{"compound": "trigonal SrZn4Ga2Ir2Pt2", "space_group": "#164", "method": "ML-DFT (r2SCAN)", "bulk modulus under hydrostatic loading [GPa]": 107}
{"compound": "orthorhombic Cs2K3RbNa2LiAs3", "space_group": "#62", "method": "ML-hybrid DFT (HSE06)", "predicted minimum direct energy gap [eV]": 1.17}
{"compound": "cubic FrRbF2", "space_group": "#225", "method": "ML-hybrid DFT (HSE06)", "birefringence": 0.004}
{"compound": "RaLaCoTlO6", "space_group": "Cm", "method": "ML-r²SCAN+U", "d ln μ/d ln V of the magnetic moment μ": 0.65}
{"compound": "orthorhombic CaMnSn2", "space_group": "#63", "method": "ML-DFT (r2SCAN)", "transverse sound velocity [km/s]": 2.12}
{"compound": "triclinic TaVS6", "space_group": "#2", "system": "(010) slab", "method": "ML-r²SCAN+rVV10", "energy of filled surface states above the top of the valence band [eV]": 0.158}
{"compound": "triclinic ZrWTeO8", "space_group": "#1", "method": "ML-DFT (r2SCAN)", "calculated density [g/cm3]": 6.20}
{"compound": "cubic Nd3PC", "space_group": "#221", "method": "ML-DFT (r2SCAN)", "Poisson's ratio σ": 0.242}
{"compound": "orthorhombic Cu2YGa2", "space_group": "#65", "method": "ML-DFT (r2SCAN)", "lowest plasma frequency ωp [eV]": 5.23}
{"compound": "cubic Zn5Cu8Ga3", "space_group": "#198", "method": "ML-DFT (r2SCAN)", "maximum local magnetic moment [μ_B]": 0.188}
{"compound": "cubic Mg26BeO27", "space_group": "#225", "system": "O vacancy, under the most favorable growth conditions for the defect", "method": "ML-r²SCAN+rVV10 with HSE06 band edges", "remark": "further charges may be stable", "defect formation energy of the +1 charge state for EF at the valence band edge [eV]": -1.75}
{"compound": "tetragonal AgGaSi2", "space_group": "#123", "method": "ML-DFT (r2SCAN)", "calculated density [g/cm3]": 5.57}
{"compound": "monoclinic C6H4Cl2CuN2S", "space_group": "#11", "method": "ML-r²SCAN+rVV10", "predicted Eg (with SOC) [eV]": 1.11}
{"compound": "orthorhombic Ba2Tb6Ca3", "space_group": "#71", "method": "ML-DFT (r2SCAN)", "ρλ [×10⁻¹⁶ Ω m²]": 43.5}
{"compound": "rhombohedral Co4AlGe3", "space_group": "#146", "method": "ML-DFT (r2SCAN)", "energy of the lowest plasmon mode [eV]": 20.3}
{"compound": "tetragonal Os2Pt2GeSi", "space_group": "#99", "method": "ML-DFT (r2SCAN)", "remark": "probably metallic, and in good metals electrons carry most of the heat", "minimum phonon thermal conductivity [W/m·K]": 0.88}